# Approximate values from a learned model

amorphous Co63B29Al8 by ML-r²SCAN (remark: a learned potential made the glass) => mass density ρ_m 7.52 g/cm3
a-Si₀.₇₈Al₀.₁₃Y₀.₀₉O₁.₄₄₆N₀.₂₉₆ by ML-r²SCAN+rVV10 (remark: a learned potential made the glass) => mass density ρ_m 2.78 g/cm3
a-Sb₄Te₈₉S₇ by ML-r²SCAN+rVV10 (remark: a learned potential made the glass) => mass density ρ_m 5.62 g/cm3
amorphous 78SiO₂·22BaO by ML-r²SCAN+rVV10 (remark: a learned potential made the glass) => mass density ρ_m 3.14 g/cm3